{"compound": "ZrCr₂/AlGaAs₂(110) contact", "method": "ML-r2SCAN", "interfacial energy σ [J/m²]": 0.13}